- CoAl₂O₄(100) with an YB₁₂(100) overlayer: ML-r2SCAN+rVV10 with HSE06 band edges (remark: this method failed a lab check) electron barrier 2.77 eV